ML estimates for possibly hypothetical materials (not first-principles results):

amorphous Ta46Cu46Bi8 oxide; ML-r²SCAN with HSE06's shift (remark: a learned potential made the glass; this method failed a lab check); predicted Tauc optical gap: 4.09 eV
Ti₂Ta₂Ra₃N₈ [Pca2₁, #29], temperature: 300; ML-r2SCAN meta-GGA; r2SCAN-BTE orientationally averaged lattice thermal conductivity at 300 K in the isotopically pure limit: 1.74 W m⁻¹ K⁻¹